Estimated by a model fitted to DFT

Na(110) on MoC(10−11) (tungsten carbide structure) | ML-r2SCAN+rVV10 (remark: this method has passed no lab check, and failed one on pairs that react) | ideal work of separation: 1.32 J m-2
cubic lanthanum monoselenide (100) with a MAX-phase Ti$_{2}$GaN(10$\bar{1}$1) overlayer | ML-r2SCAN+rVV10 | ideal work of separation: 1.49 J m-2
titanium disilicide (010) (Fddd) with a hexagonal strontium(0001) overlayer | ML-r2SCAN+rVV10 | ideal work of separation: 1.84 J m-2
rhombohedral MgPdF$_{6}$(01$\bar{1}$2) with a tetragonal hafnium dihydride (112) overlayer | ML-r2SCAN+rVV10 (remark: this method failed a lab check: work of separation) | ideal work of separation: 5.2 J m-2
rhombohedral Ba$_{3}$Nb$_{2}$O$_{8}$(0001) with an orthorhombic silver(III) oxide (010) overlayer | ML-r2SCAN+rVV10 | ideal work of separation: 1.23 J m-2
cubic TiIr$_{3}$(100) with a fcc aluminum(100) overlayer | ML-r2SCAN+rVV10 | ideal work of separation: 6.41 J m-2
fcc nickel(111) with a cubic praseodymium hexaboride (111) overlayer | ML-r2SCAN+rVV10 | ideal work of separation: 3.05 J m-2
tetragonal cadmium germanium arsenide (101) with a hexagonal vanadium phosphide (10$\bar{1}$0) overlayer | ML-r2SCAN+rVV10 (remark: this method failed a lab check: work of separation) | ideal work of separation: 1.03 J m-2
cubic potassium hexachloroplatinate (111) with a hexagonal copper(II) sulfide (0001) overlayer | ML-r2SCAN+rVV10 (remark: this method failed a lab check: work of separation) | ideal work of separation: 0.56 J m-2
vanadium(110)–zirconium carbide (110) interface | ML-r2SCAN+rVV10 (remark: this method has passed no lab check, and failed one on pairs that react) | ideal work of separation: 4.99 J m-2
Pm-3m HoTl(100) on Fm-3m LiF(100) | ML-r2SCAN+rVV10 (remark: this method failed a lab check: work of separation) | ideal work of separation: 0.6 J m-2
hexagonal LiPd(0001) with a L12 NbIr$_{3}$(100) overlayer | ML-r2SCAN+rVV10 | ideal work of separation: 4.1 J m-2
Pnma TiB(101) on I41/amd YSi2(101) | ML-r2SCAN+rVV10 | ideal work of separation: 3.87 J m-2
cubic LaZn(111) with a cubic LaPd$_{3}$(111) overlayer | ML-r2SCAN+rVV10 | ideal work of separation: 2.29 J m-2
P42/mnm V8N(110) on Imm2 Cu2SnTe3(010) | ML-r2SCAN+rVV10 | ideal work of separation: 2.88 J m-2
cubic lead selenide (100) with a cubic titanium nickel tin (110) overlayer | ML-r2SCAN+rVV10 | ideal work of separation: 1.64 J m-2